Estimates for ideal, clean interfaces

{"compound": "YMg(100) (Pm-3m) deposited on HfW₂(100) (Fd-3m)", "method": "ML-predicted r²SCAN+rVV10", "interface separation energy [J/m^2]": 3.37}
{"compound": "Ca(001)/4H-structured SiC(11−20)", "method": "ML-predicted r²SCAN+rVV10", "remark": "this method failed its lab check", "work of interfacial separation per unit area [J/m^2]": 2.32}
{"compound": "Ni₃P(100) (I-4) deposited on Sm(0001) (P6₃/mmc)", "method": "ML-predicted r²SCAN+rVV10", "interface separation energy [J/m^2]": 3.61}
{"compound": "Pmmn CuTe(001) on Pnma PtSi(011)", "method": "ML-predicted r²SCAN+rVV10", "interface separation energy [J/m^2]": 0.62}
{"compound": "P4/nmm ZrS(001) on Pm-3m NiAl(110)", "method": "ML-predicted r²SCAN+rVV10", "interface separation energy [J/m^2]": 0.97}
{"compound": "F-43m AlSb(100) on F-43m InP(110)", "method": "ML-predicted r²SCAN+rVV10", "interface separation energy [J/m^2]": 1.39}
{"compound": "Si₃N₄(10-10) (P31c) deposited on LaAlO₃(01-12) (R-3c)", "method": "ML-predicted r²SCAN+rVV10", "interface separation energy [J/m^2]": 2.87}
{"compound": "Y(0001)/OsO₂(101)", "method": "ML-predicted r²SCAN+rVV10", "remark": "this method has passed no lab check, and failed one on pairs that react", "work of interfacial separation per unit area [J/m^2]": 4.68}
{"compound": "KI(110) (Fm-3m) deposited on TiS₃(10-1) (P2₁/m)", "method": "ML-predicted r²SCAN+rVV10", "interface separation energy [J/m^2]": 0.27}
{"compound": "Pa-3 PdSb2(100) on Fm-3m NiSi2(111)", "method": "ML-predicted r²SCAN+rVV10", "interface separation energy [J/m^2]": 1.32}
{"compound": "Pm-3m HfIr3(111) on P6/mmm NbB2(11-20)", "method": "ML-predicted r²SCAN+rVV10", "interface separation energy [J/m^2]": 4.72}
{"compound": "LaCu₂(0001) (P6/mmm) deposited on AlSb(111)B (F-43m)", "method": "ML-predicted r²SCAN+rVV10", "remark": "this method failed a lab check: work of separation", "interface separation energy [J/m^2]": 1.93}
{"compound": "Ir₂Si(001) (Pnma) deposited on ZrB₂(10-11) (P6/mmm)", "method": "ML-predicted r²SCAN+rVV10", "interface separation energy [J/m^2]": 4.01}
{"compound": "YB₂(10-11) (P6/mmm) deposited on CdUO₄(010) (Cmmm)", "method": "ML-predicted r²SCAN+rVV10", "remark": "this method failed a lab check: work of separation", "interface separation energy [J/m^2]": 2.25}
{"compound": "Y₄C₅(010) (Pbam) deposited on RbHoO₂(10-14) (R-3m)", "method": "ML-predicted r²SCAN+rVV10", "remark": "this method failed a lab check: work of separation", "interface separation energy [J/m^2]": 1.5}
{"compound": "TaB₂(0001) (P6/mmm) deposited on V(110) (Im-3m)", "method": "ML-predicted r²SCAN+rVV10", "interface separation energy [J/m^2]": 6.35}